Machine-learning estimates, not calculations

Q: What does estimated r2SCAN+rVV10 give for Ti3AlC2 (0001)/Cu2GeTe3 (010)?
A: The work of separation is 2.66 J/m².

Q: What does estimated r2SCAN+rVV10 give for YH2 (111)/Y6WO12 (11-20) (remark: this method failed a lab check: work of separation)?
A: The work of separation is 0.83 J/m².

Q: What does estimated r2SCAN+rVV10 give for Rb2HgO2 (101)/tetragonal HfO2 (001)?
A: The work of separation is 0.26 J/m².

Task: estimate the estimated r2SCAN+rVV10 result for AuZn (111)/LiGa (111).
Answer: work of separation 2.31 J/m²

Task: estimate the estimated r2SCAN+rVV10 result for Mo2C (101)/CoPt (101).
Answer: work of separation 3.69 J/m²

Task: estimate the estimated r2SCAN+rVV10 result for TiW (110) [bcc (110)]/CrSi2 (10-10) (remark: this method failed a lab check: work of separation).
Answer: work of separation 4.67 J/m²

Task: estimate the estimated r2SCAN+rVV10 result for WB (001)/Tm2O2S (0001) (remark: this method failed a lab check: work of separation).
Answer: work of separation 1.64 J/m²

Task: estimate the estimated r2SCAN+rVV10 result for RhSi (100)/ScPdSb (110) (remark: this method failed a lab check: work of separation).
Answer: work of separation 2.23 J/m²

Q: What does estimated r2SCAN+rVV10 give for P63/mmc AuSn(0001) on P-3m1 Ta2C(0001)?
A: The work of separation is 3.48 J/m².

Task: estimate the estimated r2SCAN+rVV10 result for BaS3 (101)/CaAgP (10-10).
Answer: work of separation 1.3 J/m²

Q: What does estimated r2SCAN+rVV10 give for C2/m Ga4GeO8(20-1) on I4/mmm Ba2PbO4(001)?
A: The work of separation is 0.5 J/m².

Task: estimate the estimated r2SCAN+rVV10 result for Fm-3m Cu(110) on I4/mmm Li2CN2(100) (remark: this method failed a lab check: work of separation).
Answer: work of separation 0.85 J/m²

Q: What does estimated r2SCAN+rVV10 give for Pm-3m LuMg(100) on R-3m NaInSe2(11-20) (remark: this method failed a lab check: work of separation)?
A: The work of separation is 2.58 J/m².

Q: What does estimated r2SCAN+rVV10 give for NbIr3 (100)/Ag3Sn (100)?
A: The work of separation is 3.56 J/m².

Q: What does estimated r2SCAN+rVV10 give for Pm-3m YZn(100) on P63mc GaN(10-10) (remark: this method failed a lab check: work of separation)?
A: The work of separation is 2.64 J/m².

Q: What does estimated r2SCAN+rVV10 give for YH2 (110)/TiRu (110)?
A: The work of separation is 2.17 J/m².